{"formula": "tetragonal La2CuNi3Zn4", "sg": "P-4m2", "xc": "ML-DFT (r2SCAN)", "absorptive part of the interband relative permittivity at 0.5 eV": 98}
{"formula": "hexagonal Sc6IrTe2", "sg": "P-62m", "xc": "ML-DFT (r2SCAN)", "absorptive part of the interband relative permittivity at 0.5 eV": 55}
{"formula": "Ni11Pt4Se2", "sg": "P4/nbm", "xc": "ML-DFT (r2SCAN)", "absorptive part of the interband relative permittivity at 0.5 eV": 114}
{"formula": "Hf3Co4Zn", "sg": "R-3m", "xc": "ML-DFT (r2SCAN)", "absorptive part of the interband relative permittivity at 0.5 eV": 29.9}
{"formula": "monoclinic Mg8Rh2Zr", "sg": "C2/m", "xc": "ML-DFT (r2SCAN)", "absorptive part of the interband relative permittivity at 0.5 eV": 76}
{"formula": "tetragonal SrAgCu2F8", "sg": "I-4", "xc": "ML-DFT (r2SCAN)", "absorptive part of the interband relative permittivity at 0.5 eV": 1.93}
{"formula": "orthorhombic MnTe2 (manganese ditelluride)", "sg": "Cmce", "xc": "ML-r²SCAN+rVV10", "absorptive part of the interband relative permittivity at 0.5 eV": 25.4}
{"formula": "trigonal RhIr2P2", "sg": "P-3m1", "xc": "ML-DFT (r2SCAN)", "absorptive part of the interband relative permittivity at 0.5 eV": 20.4}